Values estimated by a neural network for real and hypothetical materials.

ML-DD-RSH-CAM run on Ac2TeSe2 (space group I-42d, No. 122), H interstitial (H_i) (remark: further charges may be stable) finished: (+/0) defect level above the top of the valence band = 1.44 eV
ML-HSE06 run on Al6Ge3Te2Se7 (space group P-1), interstitial Ge (remark: further charges may be stable) finished: (+/0) defect level above the top of the valence band = 0.73 eV
ML-HSE06 run on ScSiSe3 (space group R-3, No. 148), Br dopant on a Se site (Br_Se) (remark: further charges may be stable) finished: (+/0) defect level above the top of the valence band = 1.95 eV
ML-r²SCAN+rVV10 with HSE06 band edges run on Cd2BrCl3 (space group R-3m), interstitial Br (remark: further charges may be stable) finished: (+/0) defect level above the top of the valence band = 2.06 eV
ML-DD-RSH-CAM run on PtSi3As2 (space group P1, No. 1), Te dopant on an As site (Te_As) (remark: further charges may be stable) finished: (+/0) defect level above the top of the valence band = 0.66 eV
ML-r²SCAN+rVV10 with HSE06 band edges run on Ba3InSe4Br (space group I4/mcm, No. 140), K dopant on a Ba site (K_Ba) (remark: further charges may be stable) finished: (+/0) defect level above the top of the valence band = 0.51 eV
ML-DD-RSH-CAM run on SiS2 (space group P21/c), P on Si's site (remark: further charges may be stable) finished: (+/0) defect level above the top of the valence band = 3.09 eV
ML-DD-RSH-CAM run on Cu2BeGeS4 (space group I-4), S on Be's site (remark: further charges may be stable) finished: (+/0) defect level above the top of the valence band = 0.74 eV
ML-HSE06 run on C15H19NO3 (space group P2_1, No. 4), Pr dopant on a H site (Pr_H) (remark: further charges may be stable; 4f levels left out) finished: (+/0) defect level above the top of the valence band = 2.62 eV
ML-HSE06 run on PdSbO4 (space group P2_1/c, No. 14), O vacancy (V_O) (remark: further charges may be stable) finished: (+/0) defect level above the top of the valence band = 0.70 eV
ML-r²SCAN with HSE06 band edges run on MgNb2O6 (space group Pbcn), W on Nb's site (remark: further charges may be stable) finished: (+/0) defect level above the top of the valence band = 3.92 eV
ML-r²SCAN+rVV10 with HSE06 band edges run on Rb3Sb (space group P63/mmc), La on Rb's site (remark: further charges may be stable) finished: (+/0) defect level above the top of the valence band = 0.60 eV